{"compound": "junction between silicon and Al0.6875Ga0.3125As0.375P0.625 (substrate: As(001))", "method": "ML-HSE06 + spin-orbit coupling", "estimated second layer's gap [eV]": 1.71}
{"compound": "Br1 Cd2 Sb3", "space_group": "#15", "method": "ML-r²SCAN", "r2SCAN gap without the coupling [eV]": 0.95}
{"compound": "beryllium aluminate", "space_group": "#63", "system": "300 K", "method": "ML-r²SCAN", "lattice thermal conductivity (c) [W/(m K)]": 35.1}
{"compound": "Al1 As3 S6", "space_group": "#11", "method": "ML-r2SCAN + spin-orbit coupling", "valence spin splitting coefficient α [eV Å]": 0.0000}
{"compound": "junction between Cd0.3125Zn0.6875Se and Ga0.75Al0.25As (substrate: MgS(001))", "method": "ML-HSE06 + spin-orbit coupling", "estimated second layer's gap [eV]": 1.63}
{"compound": "Cu1 Ge1 Mo1 O6", "space_group": "#15", "method": "ML-r²SCAN", "elastic constant (C44) [GPa]": 38.7}
{"compound": "LaGePt", "space_group": "P213", "method": "ML-r2SCAN+rVV10", "permittivity at 633 nm (ε1)": 4.1}
{"compound": "Al10 Ca6 Cu2 Ga1 In5", "space_group": "#123", "method": "ML-r²SCAN", "plasmonic quality −ε1/ε2 at 633 nm": 0.33}